Properties predicted by machine learning for real and hypothetical materials.

Cu3Mn9P4Se8O8 (space group Pmn21), calculated at 300 K by ML-r2SCAN -> monoisotopic lattice thermal conductivity 1.14 W/mK
TiGe2N4 (space group R-3m), calculated at 300 K by ML-r2SCAN -> monoisotopic lattice thermal conductivity 57 W/mK
Sn2BaCdAs4 (space group I-4), calculated at 300 K by ML-r2SCAN -> monoisotopic lattice thermal conductivity 1.19 W/mK
BeBaTe2 (space group C2/c), calculated at 300 K by ML-r2SCAN -> monoisotopic lattice thermal conductivity 1.22 W/mK
Y3AgSiAuTe6 (space group Cm) by ML-r2SCAN -> directionally averaged lattice thermal conductivity κl at 300 K for a monoisotopic composition (Peierls–Boltzmann equation, r2SCAN) 0.59 W/mK
TaCu2AgTe2S2 (space group P21/c), temperature: 300 by ML-r2SCAN -> directionally averaged lattice thermal conductivity κl at 300 K for a monoisotopic composition (Peierls–Boltzmann equation, r2SCAN) 2.35 W/mK
Be2SeTe (space group Pna21) by ML-r2SCAN -> directionally averaged lattice thermal conductivity κl at 300 K for a monoisotopic composition (Peierls–Boltzmann equation, r2SCAN) 45 W/mK
Ir2O(PO3)2 (space group Pba2), at 300 K by ML-r2SCAN+rVV10 -> monoisotopic lattice thermal conductivity 7.6 W/mK
Ag2SnGeS4 (space group I-4), at 300 K by ML-r2SCAN -> monoisotopic lattice thermal conductivity 0.45 W/mK
MgSnN2 (space group Pna21) by ML-r2SCAN+rVV10 -> directionally averaged lattice thermal conductivity κl at 300 K for a monoisotopic composition (Peierls–Boltzmann equation, r2SCAN) 51 W/mK
Ca2CdAsP (space group Cmc21), at 300 K by ML-r2SCAN+rVV10 -> monoisotopic lattice thermal conductivity 2.46 W/mK
ZnLu2O4 (space group Fd-3m), at 300 K by ML-r2SCAN+U -> monoisotopic lattice thermal conductivity 10.3 W/mK
W6HgO18 (space group P6), calculated at 300 K by ML-r2SCAN -> monoisotopic lattice thermal conductivity 3.20 W/mK
GaBiAg2S4 (space group P21/m), calculated at 300 K by ML-r2SCAN+rVV10 -> monoisotopic lattice thermal conductivity 0.60 W/mK
Ir2CoS4 (space group Fd-3m), calculated at 300 K by ML-r2SCAN+rVV10 -> monoisotopic lattice thermal conductivity 34 W/mK
Zn4MgO5 (space group I4/m), calculated at 300 K by ML-r2SCAN -> monoisotopic lattice thermal conductivity 9.8 W/mK
Be2Ag2HfS5 (space group C2/m), at 300 K by ML-r2SCAN -> monoisotopic lattice thermal conductivity 1.14 W/mK
Al2Ba2Ge2S7 (space group P-6m2), calculated at 300 K by ML-r2SCAN -> monoisotopic lattice thermal conductivity 1.65 W/mK
SrBaCs2Br6 (space group P21/c), calculated at 300 K by ML-r2SCAN -> monoisotopic lattice thermal conductivity 0.299 W/mK
SrSn4V6O24 (space group R-3), calculated at 300 K by ML-r2SCAN -> monoisotopic lattice thermal conductivity 1.10 W/mK
Cu2Th2YLaTe8 (space group Pmc21), temperature: 300 by ML-r2SCAN+rVV10 -> directionally averaged lattice thermal conductivity κl at 300 K for a monoisotopic composition (Peierls–Boltzmann equation, r2SCAN) 0.90 W/mK
TiUO5 (space group C2/c), calculated at 300 K by ML-r2SCAN -> monoisotopic lattice thermal conductivity 3.9 W/mK
Au10Cd2V3Tl5S20 (space group Ama2) by ML-r2SCAN -> directionally averaged lattice thermal conductivity κl at 300 K for a monoisotopic composition (Peierls–Boltzmann equation, r2SCAN) 0.284 W/mK
BiAlTeO6 (space group P-421m) by ML-r2SCAN -> directionally averaged lattice thermal conductivity κl at 300 K for a monoisotopic composition (Peierls–Boltzmann equation, r2SCAN) 5.7 W/mK
TiZnSb2 (space group Pna21) by ML-r2SCAN+rVV10 -> directionally averaged lattice thermal conductivity κl at 300 K for a monoisotopic composition (Peierls–Boltzmann equation, r2SCAN) 5.6 W/mK
GaZnPS (space group Pbcn), calculated at 300 K by ML-r2SCAN+rVV10 -> monoisotopic lattice thermal conductivity 20.2 W/mK
BSe (space group P63/mmc), temperature: 300 by ML-r2SCAN+rVV10 -> directionally averaged lattice thermal conductivity κl at 300 K for a monoisotopic composition (Peierls–Boltzmann equation, r2SCAN) 134 W/mK
Sn6CuInSe4S6 (space group P21/c) by ML-r2SCAN -> directionally averaged lattice thermal conductivity κl at 300 K for a monoisotopic composition (Peierls–Boltzmann equation, r2SCAN) 0.74 W/mK
BeZnO2 (space group R3m), calculated at 300 K by ML-r2SCAN -> monoisotopic lattice thermal conductivity 36 W/mK
RhBe8Zn7S16 (space group P31m), calculated at 300 K by ML-r2SCAN -> monoisotopic lattice thermal conductivity 14.0 W/mK
RbNaLaAgB2O6 (space group P21/c), temperature: 300 by ML-r2SCAN -> directionally averaged lattice thermal conductivity κl at 300 K for a monoisotopic composition (Peierls–Boltzmann equation, r2SCAN) 0.98 W/mK
Rb2Pd3O4 (space group Fddd), at 300 K by ML-r2SCAN -> monoisotopic lattice thermal conductivity 5.0 W/mK